- Ta$_{0.56}$Si$_{0.44}$O$_x$N$_y$ glass (N/(N+O) = 0.21): an ML model of a learned potential density ρ 5.25 g/cm³
- amorphous Se91Sc9 oxynitride with 22% N: an ML model of a learned potential density ρ 3.81 g/cm³
- amorphous Pd60Si40 oxide: an ML model of a learned potential density ρ 3.45 g/cm³
- Sr$_{0.62}$Si$_{0.38}$O$_{1.38}$ glass: an ML model of a learned potential density ρ 3.86 g/cm³